Crystal & Theory & Remark & Result \\
\hline
tetragonal Cu$_2$CdSiTe$_4$(001)/cubic Si(100) heterointerface, lattice match 2 & ML-r²SCAN+rVV10 with HSE06 band edges & - & valence band offset E$_v$(Cu$_2$CdSiTe$_4$) − E$_v$(Si) 0.1 eV \\
single-layer MoTe$_2$ contacted by Sc(0001) & ML-r²SCAN+rVV10 with HSE06 band edges & this method failed a lab check & n-type SBH 0.6 eV \\